monolayer arsenene/Sc(10-10) interface by ML-r²SCAN+rVV10 -> unrelaxed work of adhesion 5.8 J/m²
monolayer BiOBr/Ga(010) interface by ML-r²SCAN+rVV10 -> unrelaxed work of adhesion 0.2 J/m²
monolayer GaTe/Ta(110) interface by ML-r²SCAN+rVV10 -> unrelaxed work of adhesion 1.6 J/m²
monolayer SnS on Tl(10-10) by ML-r²SCAN+rVV10 -> unrelaxed work of adhesion 0.5 J/m²
monolayer antimonene/HfSiS interface by ML-r²SCAN+rVV10 -> unrelaxed work of adhesion 0.3 J/m²
monolayer α-In$_{2}$Se$_{3}$ (octahedral In down)/PtTe interface by ML-r²SCAN+rVV10 -> unrelaxed work of adhesion 0.4 J/m²
monolayer MoSe$_{2}$/ZrSiS interface by ML-r²SCAN+rVV10 -> unrelaxed work of adhesion 0.3 J/m²
monolayer MoS$_{2}$/Bi(0001) interface by ML-r²SCAN+rVV10 -> unrelaxed work of adhesion 0.3 J/m²
monolayer WSSe (S side down)/PdTe$_{2}$ interface by ML-r²SCAN+rVV10 -> unrelaxed work of adhesion 0.3 J/m²
monolayer PbI$_{2}$/Bi(0001) interface by ML-r²SCAN+rVV10 -> unrelaxed work of adhesion 0.2 J/m²
monolayer PtTe2 on Sn(100) by ML-r²SCAN+rVV10 -> unrelaxed work of adhesion 0.5 J/m²
monolayer ZrNCl/Re(0001) interface by ML-r²SCAN+rVV10 -> unrelaxed work of adhesion 0.5 J/m²